Estimates, from a fitted model

The tabulated ML-estimated total thermal conductivity of K$_4$CdSb$_2$ (space group R-3m, #166) is 0.76 W/(m K).

The tabulated ML-estimated lattice constant c of PrZn$_{0.31}$Ni$_{0.69}$O$_3$ (R-3c, #167) is 14.99 Angstrom.

The tabulated ML-estimated lattice thermal conductivity of Ba3GaSb3 (P21/c) is 0.67 W/mK.

The tabulated ML-estimated band gap of Ce$_{0.95}$La$_{0.05}$KSe$_4$ is 1.3 eV.

The tabulated ML-estimated total thermal conductivity of Ag$_3$SbS$_4$ is 0.60 W/(m K).

The tabulated ML-estimated band gap of CuFe$_{0.9}$Mn$_{0.1}$O$_2$ is 1.3 eV.

The tabulated ML-estimated lattice constant a of Cd$_{0.967}$Ga$_{0.022}$Cr$_2$S$_{3.95}$Se$_{0.05}$ (Fd-3m, #227) is 1.042 nm.

The tabulated ML-estimated band gap of K3InTe3 is 2.4 eV.

The tabulated ML-estimated band gap of NaInS$_{1.83}$Se$_{0.17}$ (R-3m, #166) is 3.0 eV.

The tabulated ML-estimated heat of formation of CeMn2Co10 is -0.06 eV/atom.

The tabulated ML-estimated work function of BiSeCl is 5.99 electron-volts.

The tabulated ML-estimated lattice constant c of LaGa$_9$Pd$_2$ (P6/mmm, #191) is 21.67 Angstrom.

The tabulated ML-estimated band gap of Al$_{0.86}$In$_{1.14}$S$_3$ (P6$_1$, #169) is 2.9 eV.

The tabulated ML-estimated heat of formation of Sr2TaCoO6 is -3.00 eV/atom.

The tabulated ML-estimated work function of NaAg$_3$Se$_2$ is 5.02 electron-volts.

The tabulated ML-estimated band gap of PrSCl$_{0.9}$F$_{0.1}$ (Pnma, #62) is 3.5 eV.